Machine-learning estimates for materials that may not exist (not simulated directly):

Q: What does ML-DFT (r2SCAN) give for orthorhombic Zr2Fe3Ge3Os2Rh4 (Pnma)?
A: The Debye temperature (Θ_D) is 389 K.

Task: estimate the ML-DFT (r2SCAN) result for hexagonal AlZrPt2 (P63/mmc).
Answer: perceptual lightness L* 69.5

Task: estimate the ML-DFT (r2SCAN) result for tetragonal Tl10Si3Sn2Pt15S30 (P42).
Answer: hole eff. mass (ab plane) 2.19 m0

Task: estimate the ML-r2SCAN+rVV10 result for amorphous Te38La6S56 (remark: a learned potential made the glass).
Answer: average bond length d_avg 2.507 Å

Q: What does ML-DFT (r2SCAN) give for rhombohedral Pd2Ni7Hf3 (R-3m)?
A: The resistivity–mean free path product along the worst axis is 24.6 ×10⁻¹⁶ Ω m².

Q: What does ML-DFT (r2SCAN) give for monoclinic AgYRaS3 (C2/m)?
A: The predicted min. direct gap is 1.44 eV.

Task: estimate the ML-r2SCAN+rVV10 result for tetragonal Mn2BaSb2 (I4/mmm).
Answer: c-axis hole mass m_h,c 0.63 m0

Q: What does ML-DFT (r2SCAN) give for La4Rh3Au (Pmm2)?
A: The elastic stiffness C11 is 99 GPa.